Rough figures, taken from calculations and perturbed at random

Calculations on oxygen-site carbon neighboring oxygen-site fluorine in monoclinic HfO2 with approximate HSE06 (remark: at or just beyond a band edge in HSE06) yield a double acceptor level (-/2-) above E_v of 6.04 eV.